{"formula": "CsRbSe3Sn", "sg": "C2/m", "xc": "ML-r2SCAN+rVV10", "effective mass of a hole (m*_h) [m_0]": 2.49}